BiFeO<sub>3</sub>(11-20) [R3c] grown on LaSb<sub>5</sub>O<sub>12</sub>(10-11) [R-3m] by ML-r²SCAN+rVV10 (remark: this method failed a lab check) → work of separation 1.43 J/m²
Pnma CaTiO3(100) on Fm-3m Cu(110), fit 3 by ML-r²SCAN+rVV10 (remark: this method failed a lab check) → work of separation 1.26 J/m²
P-6m2 GaSe(0001) on Fm-3m LaP(100) by ML-r²SCAN+rVV10 (remark: this method failed a lab check) → work of separation 0.33 J/m²
NiAs(10-10) [P6<sub>3</sub>/mmc] grown on NiO(100) [Fm-3m] by ML-r²SCAN+rVV10 (remark: this method failed a lab check) → work of separation 0.80 J/m²
RbHoSe<sub>2</sub>(0001) [R-3m] grown on SrGeO<sub>3</sub>(100) [Pm-3m], coincidence cell 2 by ML-r²SCAN+rVV10 (remark: this method failed a lab check) → work of separation 0.55 J/m²
Sr<sub>3</sub>As<sub>4</sub>(010) [Fdd2] grown on CuInTe<sub>2</sub>(001) [I-42d] by ML-r²SCAN+rVV10 (remark: this method failed a lab check) → work of separation 0.92 J/m²
TiSi<sub>2</sub>(010) [Fddd] grown on SrCN<sub>2</sub>(01-12) [R-3m] by ML-r²SCAN+rVV10 (remark: this method failed a lab check) → work of separation 0.84 J/m²
I4/mmm Pt2Si(100) on P4/nmm PrOCl(001) by ML-r²SCAN+rVV10 (remark: this method failed a lab check) → work of separation 0.43 J/m²
Fm-3m NbC(100) on P4/mmm CoPt(101) by ML-r²SCAN+rVV10 (remark: this method failed a lab check) → work of separation 2.86 J/m²
Ag<sub>2</sub>BaS<sub>2</sub>(0001) [P-3m1] grown on CuInSe<sub>2</sub>(110) [I-42d] by ML-r²SCAN+rVV10 (remark: this method failed a lab check) → work of separation 0.63 J/m²
C(111) [Fd-3m] grown on Mg<sub>3</sub>Sb<sub>2</sub>(10-11) [P-3m1] by ML-r²SCAN+rVV10 (remark: this method failed a lab check) → work of separation 2.11 J/m²
LiF(100) [Fm-3m] grown on Ba<sub>2</sub>CaWO<sub>6</sub>(110) [I4/m] by ML-r²SCAN+rVV10 (remark: this method failed a lab check) → work of separation 0.77 J/m²
InP(110) [F-43m] grown on Ca<sub>4</sub>P<sub>2</sub>O(110) [I4/mmm] by ML-r²SCAN+rVV10 (remark: this method failed a lab check) → work of separation 0.83 J/m²
Pd<sub>7</sub>Se<sub>4</sub>(100) [P2<sub>1</sub>2<sub>1</sub>2] grown on Ru<sub>4</sub>Si<sub>3</sub>(001) [Pnma] by ML-r²SCAN+rVV10 (remark: this method failed a lab check) → work of separation 3.03 J/m²
Fm-3m Co2FeGa(111) on I-42m NiSi3P4(102) by ML-r²SCAN+rVV10 (remark: this method failed a lab check) → work of separation 3.59 J/m²
BaNbO<sub>3</sub>(111) [Pm-3m] grown on SrCu<sub>2</sub>O<sub>2</sub>(100) [I4<sub>1</sub>/amd] by ML-r²SCAN+rVV10 (remark: this method failed a lab check) → work of separation 2.61 J/m²